Estimated by a model fitted to DFT

Formula; System; Functional; Eb (positive = bound) for neutral defects [eV]
beta-Si₃N₄; Al(Si)-Crᵢ pair; estimated HSE; 3.83